Estimated by a model fitted to DFT

With estimated HSE06, we obtain for Se on the Si sublattice and O on the Si sublattice on neighbouring sites in 4H-SiC an energy released by the reaction O_Si(0) + Se_Si(0) → O_Si–Se_Si(0) of 1.45 eV.
With ML-estimated HSE06, we obtain for the Ta_Hf-Ti_Hf pair in monoclinic HfO2 a binding energy when E_F lies at mid-gap of 0.08 eV.